Output of a DFT surrogate (not calculations):

ML-r2SCAN run on Ru2CaSi2 [Fddd, orthorhombic] finished: density = 5.44 g cm⁻³
ML-r2SCAN run on CrHf6As2 [P-62m, hexagonal] finished: logarithmic volume derivative of the magnetic moment = 3.03
ML-r2SCAN+U+rVV10 run on VMgTlCl6 [C2/c, monoclinic] finished: hole effective mass along the c axis = 3.4 m₀
ML-r2SCAN run on BiAu4Sr [F-43m, cubic] finished: C11 = 120 GPa